crystal	space group	theory	r²SCAN orientation-averaged coefficient of linear thermal expansion at 300 K [ppm/°C]
SmPaO4	I41/amd	ML-r2SCAN, quasi-harmonic to first order	8.7
gallium oxide (GaO)	Pnnm	ML-r2SCAN+rVV10, quasi-harmonic to first order	10.1